{"formula": "ScCo/SiGe(001) interface", "xc": "ML-r2SCAN", "areal energy density of the interface [J m-2]": -0.1}
{"formula": "K3RbMo6Se2O24", "sg": "Pbam", "xc": "ML-r2SCAN", "incompressibility [GPa]": 34}
{"formula": "scandium indium sulfide (Sc2InS4)", "sg": "C2/m", "xc": "ML-r2SCAN", "heat of formation [eV per atom]": -1.7}
{"formula": "platinum iron tin nitride (Pt6FeSnN2)", "sg": "P4/mmm", "xc": "ML-r2SCAN", "ω_p [eV]": 2.6}
{"formula": "Cr2Mo2PC3", "sg": "C2/m", "xc": "ML-r2SCAN", "incompressibility [GPa]": 221}
{"formula": "Fe14Si2Ge", "sg": "Cmcm", "xc": "ML-r2SCAN", "ω_p [eV]": 4.2}
{"formula": "magnesium yttrium oxide (Mg2Y2O5)", "sg": "Pbam", "xc": "ML-r2SCAN", "shear modulus [GPa]": 71}
{"formula": "CaY2Ge4O12", "sg": "P4/nbm", "case": "(2 2 1)-oriented surface", "xc": "ML-r2SCAN+rVV10", "E_surf [J m-2]": 1.5}
{"formula": "Ag-Al compound Ag5Al4", "sg": "C2/m", "xc": "ML-r2SCAN", "ω_p [eV]": 6.4}
{"formula": "cesium carbide (Cs2C9)", "sg": "P6/mmm", "case": "(0001)-oriented surface", "xc": "ML-r2SCAN+rVV10", "WF [eV]": 2.2}
{"formula": "americium oxychloride", "sg": "P4/nmm", "xc": "ML-r2SCAN+rVV10", "predicted electronic band gap [eV]": 0.1}
{"formula": "BeAu/AlGaSb2(001) interface", "xc": "ML-r2SCAN with HSE06 band edges", "remark": "this method failed a lab check", "Schottky barrier to the conduction band [eV]": 0.5}